Estimates, from a fitted model

Columns: ML-estimated energy gap [eV]; ML-estimated volume per atom [Å³/atom]; ML-estimated Debye temperature [K]
CsNb₃(BiO₃)₄: 3.0, 15.04, 297
Ga₂Cd₀.₁Hg₀.₉S₄: 2.9, 22.3, 249
Ca3Bi2TeO9: 2.9, 14.15, 370
orthorhombic Pb₄Fe₆O₁₃ [Iba2, orthorhombic]: 2.2, 14.61, 283
Ge₀.₁₃Te₀.₂Pb₀.₈Se₀.₈₇: 0.42, 29.4, 160
Sr₂Se₄Si: 2.9, 28.0, 214
MnPdC₄Se₄: 2.2, 23.0, 161
Hg₃Sb₂Se₂Cl₈: 3.2, 27.8, 136
Dy₂S₀.₉₉Se₀.₀₁O₂: 4.4, 16.41, 390
Ti₀.₁Pb₀.₉F₄: 4.0, 14.79, 217
GeSe₀.₁₇Te₀.₈₃: 0.62, 26.5, 213
K₂V₂Co₀.₉₈Ni₀.₀₂O₇: 1.9, 15.97, 323
Sr0.4Ba0.6SeO4: 5.0, 15.14, 312
In₀.₉₆Ga₀.₀₄Sb: 0.22, 33.9, 207
Hg₃SbClO₄: 2.7, 17.46, 157
Na3Ho3Ge2Te6S4: 1.4, 27.9, 188